Estimated by a model fitted to DFT

Cmcm BaPd(111) on P6/mmm ScB2(11-20)
functional: ML-r2SCAN+rVV10
work of separation: 2.1 J/m²

Ni3B(010)/LaPd3(111) interface
functional: ML-r2SCAN+rVV10
work of separation: 3.4 J/m²

Sr(111)/PtCoO2(11−20)
functional: ML-r2SCAN+rVV10
remark: this method has passed no lab check, and failed one on pairs that react
work of separation: 2.8 J/m²

Ti2AlC(0001)/HgIn(11-20) interface
functional: ML-r2SCAN+rVV10
work of separation: 3 J/m²

F-43m ScPtSb(110) on P212121 Ag2GeO3(011)
functional: ML-r2SCAN+rVV10
work of separation: 2.3 J/m²

Al(111)/PbClF(001) interface
functional: ML-r2SCAN+rVV10
remark: this method failed a lab check: work of separation
work of separation: 0.3 J/m²

ZrC(100)/LaH2(111) interface
functional: ML-r2SCAN+rVV10
work of separation: 1.9 J/m²

SnTe(100)/KI(100) interface
functional: ML-r2SCAN+rVV10
work of separation: 0.2 J/m²

Re(0001) on Sn-ended Ti2SnC(0001) (211 MAX structure)
functional: ML-r2SCAN+rVV10
remark: this method has passed no lab check, and failed one on pairs that react
work of separation: 3.4 J/m²

Pt(110)/KTaO3(110) interface
functional: ML-r2SCAN+rVV10
remark: this method failed a lab check: work of separation
work of separation: 1.5 J/m²

La(001)/TiSi(001)
functional: ML-r2SCAN+rVV10
remark: this method has passed no lab check, and failed one on pairs that react
work of separation: 2.3 J/m²

RbLuS2(10-11)/YPtSb(110) interface
functional: ML-r2SCAN+rVV10
work of separation: 0.7 J/m²

SrGeTeO6(11-20)/CdCN2(01-12) interface
functional: ML-r2SCAN+rVV10
work of separation: 1 J/m²

Fddd TiSi2(001) on P4/mmm CuAu(001)
functional: ML-r2SCAN+rVV10
work of separation: 3.4 J/m²

TaP(101)/YbHg(110) interface
functional: ML-r2SCAN+rVV10
work of separation: 2.4 J/m²

Sb(0001)/RuO2(101)
functional: ML-r2SCAN+rVV10
remark: this method has passed no lab check, and failed one on pairs that react
work of separation: 0.8 J/m²

TmIn3(111)/rhombohedral CuAlO2(11-20) interface
functional: ML-r2SCAN+rVV10
remark: this method failed a lab check: work of separation
work of separation: 1.3 J/m²

Nb3Se4(10-10)/NbAs(101) interface
functional: ML-r2SCAN+rVV10
work of separation: 1.4 J/m²

Pd(111)/baddeleyite-type ZrO2(001)
functional: ML-r2SCAN+rVV10
remark: this method failed a lab check: a work of adhesion's change between two substrates
work of separation: 1.4 J/m²

W2C(010)/Nb5N6(0001) interface
functional: ML-r2SCAN+rVV10
work of separation: 2.8 J/m²

Cmcm VB(010) on I4/mmm Sr4As2O(001)
functional: ML-r2SCAN+rVV10
remark: this method failed a lab check: work of separation
work of separation: 1.4 J/m²

Pnma LaGaO3(100) on P63/mmc MoS2(0001)
functional: ML-r2SCAN+rVV10
work of separation: 0.4 J/m²

BaMoO3(100)/CuCl(110) interface
functional: ML-r2SCAN+rVV10
remark: this method failed a lab check: work of separation
work of separation: 0.8 J/m²

CoAl(110)/Mg2GeO4(110) interface
functional: ML-r2SCAN+rVV10
remark: this method failed a lab check: work of separation
work of separation: 2 J/m²

Ir(111)/Ti-ended Ti5Si3(0001)
functional: ML-r2SCAN+rVV10
remark: this method has passed no lab check, and failed one on pairs that react
work of separation: 5 J/m²

ZrB12(110)/YAlO3(001) interface
functional: ML-r2SCAN+rVV10
remark: this method failed a lab check: work of separation
work of separation: 2.5 J/m²

R-3 Pd20Te7(11-20) on P63/mmc NiSb(0001)
functional: ML-r2SCAN+rVV10
work of separation: 3 J/m²

P6/mmm LaGa2(0001) on Fm-3m Xe(111)
functional: ML-r2SCAN+rVV10
remark: this method failed a lab check: work of separation
work of separation: 0.3 J/m²

Fe2B(001)/TbTe(100) interface
functional: ML-r2SCAN+rVV10
work of separation: 2.3 J/m²

CuInSe2(110)/BiOI(001) interface
functional: ML-r2SCAN+rVV10
work of separation: 0.2 J/m²

P4/mmm NbIr(110) on C2/m Nb6C5(021)
functional: ML-r2SCAN+rVV10
work of separation: 4.5 J/m²

ScPt(110)/rhombohedral Al2O3(0001) interface
functional: ML-r2SCAN+rVV10
remark: this method failed a lab check: work of separation
work of separation: 1.9 J/m²